Learned estimates of DFT results for possibly hypothetical materials (not calculations)

We ran ML-r²SCAN+rVV10 on amorphous Ta86Ca14 oxide (remark: a learned potential made the glass) and found that its formation energy is -3.09 eV/atom.